Values estimated by a neural network for real and hypothetical materials

BiYSi4 (space group P4/nmm) / ML-r²SCAN / unscreened Drude plasma energy 5.3 eV
hexagonal Sr2NiGa3 (space group P-6m2, no. 187) / ML-r²SCAN / unscreened Drude plasma energy 4.5 eV
tetragonal Ra3Pb2O3 (space group P4/nmm, no. 129) / ML-r2SCAN+rVV10 / unscreened Drude plasma energy 3.1 eV
cubic Cd3Sn (space group Pm-3n, no. 223) / ML-r²SCAN / unscreened Drude plasma energy 6.5 eV
tetragonal Nb9In18Ag (space group P4/mmm, no. 123) / ML-r²SCAN / unscreened Drude plasma energy 2.5 eV
triclinic HfMg4Cu (space group P-1, no. 2) / ML-r²SCAN / unscreened Drude plasma energy 3.8 eV
orthorhombic Ca2Pd2Cu (space group Immm, no. 71) / ML-r²SCAN / unscreened Drude plasma energy 4.7 eV
MnCoPd4Rh2 (space group P4/mmm) / ML-r²SCAN / unscreened Drude plasma energy 5.2 eV
orthorhombic NiRhSe4 (space group Pca2_1, no. 29) / ML-r²SCAN / unscreened Drude plasma energy 1.9 eV
hexagonal Zr3Cu4B2 (space group P-62m, no. 189) / ML-r²SCAN / unscreened Drude plasma energy 3.3 eV
Rh2Ni2Au (space group P4/mbm) / ML-r²SCAN / unscreened Drude plasma energy 4.8 eV
triclinic V3Ti (space group P-1, no. 2) / ML-r²SCAN / unscreened Drude plasma energy 3.7 eV